crystal & theory & remark & Schottky barrier Φ_n [eV] \\
\hline
NdHg(100) (Pm-3m)/HfO2(001) (Pbca) interface & ML-r2SCAN+rVV10 with HSE06 band edges & this method failed a lab check; 4f levels left out & 1.02 \\